Surrogate-model predictions

At the ML-HSE06 level, substitutional Mo on the Ge site and one Mn atom in place of a host Ge atom on neighbouring sites in rutile GeO2 (remark: shallow levels aren't counted) shows a ε(+2/+1) − E_V of 1.54 eV.
At the surrogate HSE06 level, a complex of sulfur in place of one oxygen atom and substitutional silicon on the indium sublattice in bixbyite In2O3 (remark: shallow levels aren't counted) shows a (+3/+1) level measured from the valence band maximum of 1.5 eV.
According to ML-estimated HSE06, F on N's site next to Si on N's site in wurtzite GaN (remark: shallow levels aren't counted) has a position of the +2/+1 level above the VBM of 0.56 eV.
According to surrogate HSE06, C on Zn's site next to a vacancy of Se in zinc-blende ZnSe (F-43m) (remark: shallow levels aren't counted) has a (+4/+2) level measured from the valence band maximum of 0.23 eV.